tetragonal GdYH2O2 in No. 113 was studied in ML-DFT-HSE06, where its high-frequency dielectric constant ε∞ equals 4.3. orthorhombic Cs2SrSiO4 in No. 29 was studied in ML-DFT-HSE06, where its high-frequency dielectric constant ε∞ equals 2.8.